Estimated by a model fitted to DFT

{"compound": "tetragonal MnIr(110) with a cubic ZrB12(111) overlayer", "method": "ML-estimated r2SCAN+rVV10", "work of separation W_sep [J m-2]": 4.85}
{"compound": "hexagonal Hf5Si3(0001) with a cubic Fe(111) overlayer", "method": "ML-estimated r2SCAN+rVV10", "work of separation W_sep [J m-2]": 3.9}
{"compound": "P-3m1 Sb2Te(0001) on P42/mnm MoO2(100)", "method": "ML-estimated r2SCAN+rVV10", "work of separation W_sep [J m-2]": 0.31}
{"compound": "cubic Cu3Au(100) with an orthorhombic MoGe2(101) overlayer", "method": "ML-estimated r2SCAN+rVV10", "work of separation W_sep [J m-2]": 3.01}
{"compound": "cubic ScSb(100) with a hexagonal ZrB2(11-20) overlayer", "method": "ML-estimated r2SCAN+rVV10", "work of separation W_sep [J m-2]": 2.06}
{"compound": "Y(0001) bonded to Si-ended Mo3Si(110) (A15 type)", "method": "ML-estimated r2SCAN+rVV10", "remark": "this method has passed no lab check, and failed one on pairs that react", "work of separation W_sep [J m-2]": 3.18}
{"compound": "rhombohedral RbNdSe2(0001) with an orthorhombic Ag3AsS4(010) overlayer", "method": "ML-estimated r2SCAN+rVV10", "work of separation W_sep [J m-2]": 0.34}
{"compound": "orthorhombic InPO4(011) with a tetragonal Ba4As2O(001) overlayer", "method": "ML-estimated r2SCAN+rVV10", "work of separation W_sep [J m-2]": 1.38}
{"compound": "P63/mmc BN(0001) on Fm-3m K2O(110)", "method": "ML-estimated r2SCAN+rVV10", "work of separation W_sep [J m-2]": 0.28}
{"compound": "Pm-3m YPt3(100) on Pm-3m SrHg(100)", "method": "ML-estimated r2SCAN+rVV10", "work of separation W_sep [J m-2]": 3.32}
{"compound": "cubic GaAs(110) with a cubic ScPd3(110) overlayer", "method": "ML-estimated r2SCAN+rVV10", "remark": "this method failed a lab check: work of separation", "work of separation W_sep [J m-2]": 2.22}
{"compound": "tetragonal Ba2ZnN2(001) with a tetragonal Ni3P(110) overlayer", "method": "ML-estimated r2SCAN+rVV10", "remark": "this method failed a lab check: work of separation", "work of separation W_sep [J m-2]": 1.17}
{"compound": "monoclinic MgGeO3(110) with a H-phase Ti2AlN(0001) overlayer", "method": "ML-estimated r2SCAN+rVV10", "remark": "this method failed a lab check: work of separation", "work of separation W_sep [J m-2]": 3.2}
{"compound": "monoclinic NbTe2(20-1) with an A15 W(110) overlayer", "method": "ML-estimated r2SCAN+rVV10", "work of separation W_sep [J m-2]": 2.06}
{"compound": "Ni(111) on WO2(111) (tugarinovite structure)", "method": "ML-estimated r2SCAN+rVV10", "remark": "this method has passed no lab check, and failed one on pairs that react", "work of separation W_sep [J m-2]": 2.19}
{"compound": "cubic KCl(100) with a B2 SmRh(100) overlayer", "method": "ML-estimated r2SCAN+rVV10", "remark": "this method failed a lab check: work of separation", "work of separation W_sep [J m-2]": 0.63}
{"compound": "Pm-3m RuAl(100) on Pnma PtGe(001)", "method": "ML-estimated r2SCAN+rVV10", "work of separation W_sep [J m-2]": 4.16}
{"compound": "rhombohedral TlBiTe2(10-14) with a fcc Cu(100) overlayer", "method": "ML-estimated r2SCAN+rVV10", "remark": "this method failed a lab check: work of separation", "work of separation W_sep [J m-2]": 1.47}
{"compound": "cubic ZnTe(111)A with a face-centered cubic Pd(111) overlayer", "method": "ML-estimated r2SCAN+rVV10", "remark": "this method failed a lab check: work of separation", "work of separation W_sep [J m-2]": 1.78}
{"compound": "cubic ZrO2(110) with a TaN(10-11) (P-62m) overlayer", "method": "ML-estimated r2SCAN+rVV10", "remark": "this method failed a lab check: work of separation", "work of separation W_sep [J m-2]": 2.15}
{"compound": "tetragonal TiGa3(001) with a CaF2-type NiSi2(110) overlayer", "method": "ML-estimated r2SCAN+rVV10", "work of separation W_sep [J m-2]": 2.91}
{"compound": "inverse perovskite Ti3InN(100) with a cubic CoGa(110) overlayer", "method": "ML-estimated r2SCAN+rVV10", "work of separation W_sep [J m-2]": 3.42}
{"compound": "orthorhombic SrH2(100) with an orthorhombic GeS(001) overlayer", "method": "ML-estimated r2SCAN+rVV10", "work of separation W_sep [J m-2]": 0.43}
{"compound": "monoclinic LuNbO4(110) with a body-centered cubic Ta(110) overlayer", "method": "ML-estimated r2SCAN+rVV10", "remark": "this method failed a lab check: work of separation", "work of separation W_sep [J m-2]": 1.53}
{"compound": "hexagonal LaCu2(0001) with a cubic Nb3Sn(111) overlayer", "method": "ML-estimated r2SCAN+rVV10", "work of separation W_sep [J m-2]": 3.67}
{"compound": "orthorhombic Mo2C(101) with a hexagonal Tm(0001) overlayer", "method": "ML-estimated r2SCAN+rVV10", "work of separation W_sep [J m-2]": 4.09}
{"compound": "cubic RuAl(110) with a hexagonal Zr5Ge3(10-10) overlayer", "method": "ML-estimated r2SCAN+rVV10", "work of separation W_sep [J m-2]": 4.02}
{"compound": "antiferroelectric PbZrO3(001) with a half-Heusler NbFeSb(100) overlayer", "method": "ML-estimated r2SCAN+rVV10", "work of separation W_sep [J m-2]": 1.59}
{"compound": "trigonal SrMg2Sb2(0001) with a cubic TiIr3(111) overlayer", "method": "ML-estimated r2SCAN+rVV10", "remark": "this method failed a lab check: work of separation", "work of separation W_sep [J m-2]": 2.15}
{"compound": "orthorhombic Sc2S3(001) with a tetragonal Ba3SiO5(112) overlayer", "method": "ML-estimated r2SCAN+rVV10", "work of separation W_sep [J m-2]": 0.7}
{"compound": "cubic Fe(100) with a tetragonal Ni2B(110) overlayer", "method": "ML-estimated r2SCAN+rVV10", "work of separation W_sep [J m-2]": 3.92}
{"compound": "La(001) bonded to V-ended V2AlC(0001) (211 MAX type)", "method": "ML-estimated r2SCAN+rVV10", "remark": "this method has passed no lab check, and failed one on pairs that react", "work of separation W_sep [J m-2]": 2.83}